Estimates, from a fitted model

Table 1. Selected properties of the nickel zinc cobalt oxide Ni3Zn5Co2O11. ML-estimated static dielectric constant: 13.9